ML-HSE06 + spin-orbit coupling predicts that the GaAs/ZnₓCd₁₋ₓSe (x = 0.9375) interface, strained to GaAs (001) (remark: this method failed a lab check) has a conduction-band edge of Zn₀.₉₃₇₅Cd₀.₀₆₂₅Se above that of GaAs of 0.04 eV.
ML-DFT-r2SCAN predicts that ordered Ba₀.₅Ca₀.₅MgGa [P-3m1] has a G of 23.3 GPa.
ML-r2SCAN+rVV10 with HSE06 band edges predicts that Sb on Ge's site in GeSe2 [I-42d] (remark: further charges may be stable) has an E(0/-) - E_VBM of 1.23 eV.
ML-r2SCAN on a learned potential's paths predicts that vacancy-mediated zinc self-diffusion in Zn₃Fe₂O₆ [I4/mmm] (ion charge: 2, path: the easiest) has a migration energy ΔEm of 0.51 eV.
ML-r2SCAN with HSE06 band edges predicts that yttrium on the calcium site (Y_Ca) in orthorhombic Ca₂Ge (in the growth that favours it most) (remark: further charges may be stable) has an energy of defect formation with the Fermi level at the gap centre of 0.03 eV.
ML-DFT-r2SCAN gives boron in gold at 450 K a ΔG_seg at grain boundaries of -0.28 eV.
ML-r2SCAN+rVV10 gives amorphous Zn84Fe9Bi7 oxide (remark: a learned potential made the glass) a volumetric mass density of 5.87 g/cc.
ML-r2SCAN+rVV10 gives the (120) surface of BI₂F [I4/m] a surface energy σ of 0.10 J/m^2.
ML-r2SCAN+rVV10 with HSE06 band edges predicts that monolayer WS2 on Cd(10-10) (remark: this method failed a lab check) has an electron barrier height of 0.49 eV.
ML-r2SCAN+rVV10 gives monolayer GaS/Ag(111) an energy per unit area to separate the interface into unrelaxed slabs of 0.44 J/m^2.
ML-r2SCAN+rVV10 gives amorphous Sn₈Ga₆Te₇₈Se₈ (at.%) (remark: a learned potential made the glass) a Young's modulus E of 21.1 GPa.
ML-DFT-r2SCAN gives amorphous Fe₉₁B₄P₅ (at.%) (remark: a learned potential made the glass) a formation energy per atom (E_form) of 0.06 eV atom⁻¹.
ML-DFT-r2SCAN gives dilute-limit Se incorporation in Zr [P6₃/mmc] an E_sol relative to the pure solute element of -1.16 eV.
ML-r2SCAN+rVV10 gives monolayer SnSe2 on Bi(01-12) an energy per unit area to separate the interface into unrelaxed slabs of 0.41 J/m^2.
ML-r2SCAN+rVV10 predicts that NaYCd [P-6] has an estimated band gap of 0.00 eV.
an ML model of a learned potential gives amorphous Ge₄₁Te₁₂Se₃₀S₁₇ (at.%) a volumetric mass density of 4.29 g/cc.
ML-r2SCAN+rVV10 predicts that amorphous Al57Ga19Ti15Si9 oxide (remark: a learned potential made the glass) has a volumetric mass density of 3.56 g/cc.
ML-r2SCAN+rVV10 with HSE06 band edges gives hexagonal MoTe₂(0001) with a cubic Sr₃BiN(110) overlayer, lattice match 2 a valence-band edge of Sr₃BiN above that of MoTe₂ of 1.02 eV.
ML-r2SCAN+rVV10 predicts that Ta(110) on WB(110) (α-MoB structure) (remark: this method failed a lab check) has a work of separation of 4.91 J/m^2.
ML-BEEF-vdW, on RPBE's structures predicts that the (10-12) surface of La₃VAg₂Au₃ [P-3m1] has an energy of adsorption Ead of oxygen at the BEEF-vdW level of -2.36 eV.
ML-r2SCAN+rVV10 with HSE06 band edges predicts that hexagonal Na₃P(0001) with a tetragonal AlInP₂(100) [zincblende (110)] overlayer has a valence-band edge of AlInP₂ above that of Na₃P of -0.55 eV.
ML-DFT-HSE06 gives CaBiPtTaO₆ [Pc] an estimated band gap of 2.60 eV.
ML-DFT-r2SCAN gives YbIr3 [Imm2] a B0 of 227 GPa.
ML-r2SCAN+rVV10 gives monolayer GaTe on Pb(100) an energy per unit area to separate the interface into unrelaxed slabs of 0.28 J/m^2.
ML-r2SCAN+rVV10 predicts that the Ni₂Si(210)–Cu₃Au(111) interface (remark: this method failed a lab check) has a work of separation of 3.16 J/m^2.
ML-r2SCAN+rVV10 with HSE06 band edges predicts that the GaN(11−20)–Ag(111) interface has an electron barrier height of 1.28 eV.
ML-r2SCAN+rVV10 gives trigonal Ge₃N₄(10-10) on orthorhombic BaTiO₃(010) (remark: this method failed a lab check) a work of separation of 1.72 J/m^2.
ML-DFT-r2SCAN predicts that FeHgSn2 [Pmmm] has a G of 23.1 GPa.
ML-DFT-r2SCAN predicts that Y2MgRh5Si2 [P4/mbm] has an estimated band gap of 0.00 eV.
ML-DFT-r2SCAN predicts that amorphous Sb11As6Se34Te49 (remark: a learned potential made the glass) has a low-frequency dielectric constant of 29.4.
ML-DFT-r2SCAN gives BiScWO₆ [I-43d] a B0 of 115 GPa.
ML-DFT-r2SCAN gives Sc₄Cu₇Sr₆ [Im-3m] an estimated band gap of 0.00 eV.